Estimates, from a fitted model

# ML-estimated elastic constant C12 [gigapascals]; ML-estimated Debye temperature [kelvins]
PbMg0.69Nb0.31O3, 79 360
Au0.42Fe0.58, 119 250
BiAgCs2F6, 34.8 200
Mg2CsF5, 27.3 370
scandium(II) oxide, 76 670
Fe13Sr, 64 390
Pd2Hf, 178 230
Gd0.17Dy0.83Ga2, 51 300
Mo0.29V0.71 [Im-3m], 151 380
BAlCu2, 101 460
SrCs4S2Br14, 9.5 120
Ge0.2Co1.7Sn0.8, 112 350
Ni0.78Fe0.22, 150 450
PbKCsCl4, 8.0 150
K2SeI6, 12.3 110
Na2Br6Pt, 12.9 130
K2Pt0.98O0.02Br6, 11.9 130
Fe0.73Ni3.27, 151 450
Ti0.12V0.88, 119 380
MnAsPd, 85 200
CsMgF3, 26.9 320
B7Ir3, 187 430
Sn2La2S7, 46.3 290
KAl6Pd3Cl25, 6.4 170
BaAgF3, 45.4 220
Mo3Sb5.85Te1.15 [Im-3m], 75 270
Zn0.74Fe0.18Mg0.032Mn0.048Al1.99O4, 171 740
CsBa3TmS5, 23.8 230
Ti0.54V0.46, 105 280
Al2Ho4S9, 39.8 300
Ir0.57Ni0.43, 204 380
molybdenum monocarbide, 225 760